Predictions of a model fitted to DFT:

## PrPbBi [Cmcm, No. 63]
ML-r2SCAN+rVV10, quasi-harmonic to first order results
direction-averaged linear expansion coefficient αL(300 K) computed with the r2SCAN functional: 14 ppm/K

## MnRh3B2 [P6/mmm]
ML-r2SCAN results
average linear thermal expansion coefficient at 300 K: 9 ppm/K

## Sr4Er2NiAl2O11 [C2/m, No. 12]
ML-r2SCAN, quasi-harmonic to first order results
direction-averaged linear expansion coefficient αL(300 K) computed with the r2SCAN functional: 10 ppm/K

## Cr10Ge7C [P63/mmc]
ML-r2SCAN, quasi-harmonic to first order results
direction-averaged linear expansion coefficient αL(300 K) computed with the r2SCAN functional: 13 ppm/K